These calculated values have been blurred a little, so none is exact

formula & space group & case & method & result \\
\hline
monoclinic HfO2 & P21/c & In on Hf's site next to interstitial H & approximate DFT-HSE06 & E_b for E_F at midgap (energy released on pairing) 0.27 eV \\
β-Ga2O3 & C2/m & Be on Ga's site next to Ti on Ga's site & approximate DFT-HSE06 & E_b for Be_{Ga}′ + Ti_{Ga}^{×} -> (Be_{Ga}–Ti_{Ga})′ (energy released on pairing) 0.56 eV \\